Estimates from a network trained on simulations

* Si7As7Se86 glass (at.%): ML-r2SCAN+D3 (remark: a learned potential made the glass) formation energy 0.0 eV/atom
* TaZn4 in I4/mmm: ML-DFT-r2SCAN bulk modulus 126 GPa
* AcCl3(10-10) [P63/m]/WS2(0001) [P63/mmc] interface: ML-r2SCAN+rVV10 with HSE06 band edges valence offset (film less substrate) -3.1 eV
* ZnMnHfTeO8 in P312, #149, Va_Te center: ML-r2SCAN with HSE06 band edges (remark: further charges may be stable) transition level above valence band (0/-1) 1.7 eV
* K2SnSe3 (potassium tin selenide) in C2/m, #12, (11-1) facet, from the bulk band edges: ML-DFT-HSE06 ionization energy 5.2 eV
* Rh (rhodium metal), dilute solid solution of platinum: ML-DFT-r2SCAN heat of solution from its element -0.1 eV
* Ge4Se3S in P-1, N on S's site: ML-r2SCAN+rVV10 with HSE06 band edges (remark: further charges may be stable) transition level above valence band (0/-1) 0.1 eV
* Er5Si3 in contact with AlN(0001): ML-DFT-r2SCAN interface energy 1.5 J/m²
* Nb6C5 in contact with InGaAs2(110): ML-r2SCAN with HSE06 band edges (remark: this method failed a lab check) electron barrier -0.2 eV
* Au2O7Se2 in Pba2, #32, Ti_O center: ML-r2SCAN+rVV10 with HSE06 band edges (remark: further charges may be stable) transition level above valence band (+1/0) 1.7 eV
* ZnTe2I in P-1: ML-r2SCAN+rVV10 predicted band gap 1.0 eV
* SmCo2In intermetallic in Pmma, #51, (100) facet: ML-DFT-r2SCAN work function 3.8 eV